Surrogate-model predictions

| crystal | system | method | remark | result |
|---|---|---|---|---|
| argutite (GeO2) | K_i-Mn_i complex | ML-predicted HSE06 | shallow levels aren't counted | +5/+4 level, VBM-referenced 0.21 eV |
| cubic diamond (C) | Al_C-Co_i pair | estimated HSE06 | - | binding energy (positive if they attract) (between neutral defects) 4.65 eV |